Values estimated by a neural network for real and hypothetical materials:

## amorphous Ge27Si27Se46
an ML model of a learned potential results
density (d): 3.8 g/cc

## amorphous Ge24Te7Se69
an ML model of a learned potential results
density (d): 4.1 g/cc

## amorphous Al8As11Sb11Te70
an ML model of a learned potential results
density (d): 5.6 g/cc

## amorphous Mg21Ge8Te15S56
an ML model of a learned potential results
density (d): 3.2 g/cc

## amorphous Ga12Si15Te14Se59
an ML model of a learned potential results
density (d): 4.0 g/cc

## amorphous As11Sb17S72
an ML model of a learned potential results
density (d): 3.2 g/cc

## amorphous Al65Si28Sc7 oxynitride with 6% N
an ML model of a learned potential results
density (d): 2.8 g/cc

## amorphous Si0.94La0.06O1.532N0.292
an ML model of a learned potential results
density (d): 2.6 g/cc

## amorphous Si0.71Sc0.19Al0.1O0.986N0.579
an ML model of a learned potential results
density (d): 2.9 g/cc

## amorphous (SiO2)0.731(Al2O3)0.198(TiO2)0.072
an ML model of a learned potential results
density (d): 2.4 g/cc

## amorphous (Y2O3)0.418(SiO2)0.582
an ML model of a learned potential results
density (d): 4.2 g/cc

## amorphous Se30Si5Te65
an ML model of a learned potential results
density (d): 5.2 g/cc

## amorphous Ge56As24Se20
an ML model of a learned potential results
density (d): 4.8 g/cc

## amorphous (SiO2)0.601(Ta2O5)0.203(Sc2O3)0.112(Al2O3)0.084
an ML model of a learned potential results
density (d): 4.1 g/cc

## amorphous Al45Ge29La26 oxide
an ML model of a learned potential results
density (d): 4.2 g/cc

## amorphous Ta0.45La0.31Si0.24O1.307N0.508
an ML model of a learned potential results
density (d): 6.1 g/cc